Surrogate-model predictions

{"compound": "Pbcn Mo2C(101) on Pmn21 Cu2ZnSiS4(010)", "method": "ML-estimated r²SCAN+rVV10", "remark": "this method failed a lab check: work of separation", "work of separation [J/m²]": 2}
{"compound": "TiSe (10-10) [P6₃/mmc] on a Ni (100) [Fm-3m] substrate", "method": "ML-estimated r²SCAN+rVV10", "work of separation [J/m²]": 3.16}
{"compound": "Ru₇B₃ (10-10) [P6₃mc] on a RhF₃ (10-14) [R-3c] substrate", "method": "ML-estimated r²SCAN+rVV10", "remark": "this method failed a lab check: work of separation", "work of separation [J/m²]": 3.39}
{"compound": "TaC (100) [Fm-3m] on a TiO₂ (110) [P4₂/mnm] substrate", "method": "ML-estimated r²SCAN+rVV10", "remark": "this method failed a lab check: work of separation", "work of separation [J/m²]": 0.9}
{"compound": "Co₂MnSi (111) [Fm-3m] on a Cd (0001) [P6₃/mmc] substrate", "method": "ML-estimated r²SCAN+rVV10", "work of separation [J/m²]": 2.38}
{"compound": "Ba (110)/orthorhombic perovskite-structured LaGaO₃ (010) interface", "method": "ML-estimated r²SCAN+rVV10", "remark": "this method failed a lab check: a work of adhesion's change between two substrates", "work of separation [J/m²]": 2.93}
{"compound": "Sr (111)/rock salt-structured NaF (001) interface", "method": "ML-estimated r²SCAN+rVV10", "remark": "this method failed a lab check: a work of adhesion's change between two substrates", "work of separation [J/m²]": 0.27}
{"compound": "CuPd (110)/rock salt-structured CaO (001) interface", "method": "ML-estimated r²SCAN+rVV10", "remark": "this method failed a lab check: a work of adhesion's change between two substrates", "work of separation [J/m²]": 1.11}
{"compound": "R-3m RbLaS2(0001) on Fm-3m Rb2PbCl6(111)", "method": "ML-estimated r²SCAN+rVV10", "work of separation [J/m²]": 0.42}
{"compound": "P4/mbm Ta3B2(100) on P4/mmm CoPt(100)", "method": "ML-estimated r²SCAN+rVV10", "work of separation [J/m²]": 4.7}
{"compound": "HfRu (100) [Pm-3m] on a Hf₅Si₃ (10-10) [P6₃/mcm] substrate", "method": "ML-estimated r²SCAN+rVV10", "work of separation [J/m²]": 5.19}
{"compound": "TbVO₄ (110) [I4₁/amd] on an AcOBr (001) [P4/nmm] substrate", "method": "ML-estimated r²SCAN+rVV10", "work of separation [J/m²]": 0.5}